formula	theory	shortest distance across [Å]
GdAlO3(001) on a RbLaS2(0001) substrate	ML-r2SCAN+rVV10	2.94
In(101) on a WC(10-10) substrate	ML-r2SCAN+rVV10	2.30
Rb3AuO(100) on an AlP(110) substrate	ML-r2SCAN+rVV10	1.85
Cu3Al(001) on a GeSb2Te4(0001) substrate	ML-r2SCAN+rVV10	2.58